Estimates for ideal, clean interfaces

## hexagonal CdSe(10-10) grown on CuSbS2(001)
ML-r²SCAN+rVV10 results
work per unit area to separate the interface into two free surfaces: 0.45 J/m2

## hexagonal CdSe(0001)A grown on WSe2(0001)
ML-r²SCAN+rVV10 results
work per unit area to separate the interface into two free surfaces: 0.25 J/m2

## Fm-3m HoTe(100) on P-3m1 BaMg2As2(10-11)
ML-r²SCAN+rVV10 results
remark: this method failed a lab check: work of separation
work per unit area to separate the interface into two free surfaces: 0.74 J/m2

## InTe(110) grown on TaB(010)
ML-r²SCAN+rVV10 results
work per unit area to separate the interface into two free surfaces: 2.79 J/m2

## YAg(110) grown on rhombohedral Al2O3(01-12)
ML-r²SCAN+rVV10 results
remark: this method failed a lab check: work of separation
work per unit area to separate the interface into two free surfaces: 1.44 J/m2

## Cmcm NiB(010) on P42/mnm IrO2(110)
ML-r²SCAN+rVV10 results
work per unit area to separate the interface into two free surfaces: 1.78 J/m2

## P63/mmc PdTe(0001) on I41/amd CaCrO4(101)
ML-r²SCAN+rVV10 results
remark: this method failed a lab check: work of separation
work per unit area to separate the interface into two free surfaces: 0.57 J/m2

## BaPd(010) grown on V(100)
ML-r²SCAN+rVV10 results
work per unit area to separate the interface into two free surfaces: 1.62 J/m2

## P21/m ZrTe3(10-1) on Fm-3m Co2MnGe(110)
ML-r²SCAN+rVV10 results
work per unit area to separate the interface into two free surfaces: 1.72 J/m2

## P21/m MoTe2(001) on P63/mmc Co(10-11)
ML-r²SCAN+rVV10 results
work per unit area to separate the interface into two free surfaces: 1.42 J/m2

## TaN(10-11) (P-6m2) grown on hexagonal BN(0001)
ML-r²SCAN+rVV10 results
remark: this method failed a lab check: work of separation
work per unit area to separate the interface into two free surfaces: 0.97 J/m2

## TbZn(110) grown on VIr3(100)
ML-r²SCAN+rVV10 results
work per unit area to separate the interface into two free surfaces: 4.42 J/m2

## TiSi2(001) (Fddd) grown on RbTbSe2(10-14)
ML-r²SCAN+rVV10 results
remark: this method failed a lab check: work of separation
work per unit area to separate the interface into two free surfaces: 0.79 J/m2

## ThP(100) grown on LaMg3(110)
ML-r²SCAN+rVV10 results
work per unit area to separate the interface into two free surfaces: 1.5 J/m2

## Cccm SrGa2Te4(010) on P63/mmc MoSe2(0001)
ML-r²SCAN+rVV10 results
work per unit area to separate the interface into two free surfaces: 0.31 J/m2

## P4/mmm TiAlN2(001) [rock salt (100)] on Fm-3m PtSn2(111)
ML-r²SCAN+rVV10 results
work per unit area to separate the interface into two free surfaces: 1.42 J/m2

## Y2C3(110) grown on ZrAl3(101)
ML-r²SCAN+rVV10 results
work per unit area to separate the interface into two free surfaces: 2.4 J/m2

## Ti3InN(100) grown on TiO(20-1)
ML-r²SCAN+rVV10 results
work per unit area to separate the interface into two free surfaces: 4.2 J/m2

## BaAg5(0001) grown on Tc(0001)
ML-r²SCAN+rVV10 results
work per unit area to separate the interface into two free surfaces: 2.62 J/m2

## ZnSe(110) grown on cubic PbTiO3(100)
ML-r²SCAN+rVV10 results
work per unit area to separate the interface into two free surfaces: 0.66 J/m2

## Fm-3m NiSi2(110) on P42/m PdS(110)
ML-r²SCAN+rVV10 results
remark: this method failed a lab check: work of separation
work per unit area to separate the interface into two free surfaces: 1.5 J/m2

## PdHg(101) grown on Li3PO4(100)
ML-r²SCAN+rVV10 results
remark: this method failed a lab check: work of separation
work per unit area to separate the interface into two free surfaces: 0.54 J/m2

## P63/mmc Lu(10-10) on P63/mmc InSe(0001)
ML-r²SCAN+rVV10 results
remark: this method failed a lab check: work of separation
work per unit area to separate the interface into two free surfaces: 2.34 J/m2

## Nb6C5(11-1) grown on ErSb(100)
ML-r²SCAN+rVV10 results
work per unit area to separate the interface into two free surfaces: 2.02 J/m2

## CuCl(110) grown on V2MoO8(010)
ML-r²SCAN+rVV10 results
work per unit area to separate the interface into two free surfaces: 0.82 J/m2

## YNi2(110) grown on LaP(100)
ML-r²SCAN+rVV10 results
remark: this method failed a lab check: work of separation
work per unit area to separate the interface into two free surfaces: 2.23 J/m2

## Zr3Ge(100) grown on ScGe(111)
ML-r²SCAN+rVV10 results
work per unit area to separate the interface into two free surfaces: 2.51 J/m2

## Zn(0001) grown on MoSi2(110)
ML-r²SCAN+rVV10 results
work per unit area to separate the interface into two free surfaces: 2.25 J/m2

## Pm-3m VIr3(110) on Fm-3m NaF(100)
ML-r²SCAN+rVV10 results
remark: this method failed a lab check: work of separation
work per unit area to separate the interface into two free surfaces: 0.66 J/m2

## ErAs(100) grown on cubic GaN(100)
ML-r²SCAN+rVV10 results
remark: this method failed a lab check: work of separation
work per unit area to separate the interface into two free surfaces: 2.35 J/m2

## CoGa(110) grown on CuGaSe2(110)
ML-r²SCAN+rVV10 results
remark: this method failed a lab check: work of separation
work per unit area to separate the interface into two free surfaces: 1.15 J/m2

## Pm-3m ScAl3(110) on Fm-3m Pt(110)
ML-r²SCAN+rVV10 results
work per unit area to separate the interface into two free surfaces: 6.46 J/m2